Surrogate-model predictions

Crystal  Theory  Remark  Work of separation [J/m²]
I4/mmm NbPd3(112) on R-3c IrF3(01-12)  surrogate r2SCAN+rVV10  this method failed a lab check: work of separation  2.3
TaSb$_2$(001) (C2/m)/HoNiSb(110) (F$\bar{4}$3m) junction  surrogate r2SCAN+rVV10  this method failed a lab check: work of separation  2.2
NbGa$_3$(101) (I4/mmm)/YVO$_4$(100) (I4$_1$/amd) junction  surrogate r2SCAN+rVV10  this method failed a lab check: work of separation  0.9
Ti(0001)–Y$_2$Si$_2$O$_7$(110) interface  surrogate r2SCAN+rVV10  this method failed a lab check: a work of adhesion's change between two substrates  1.9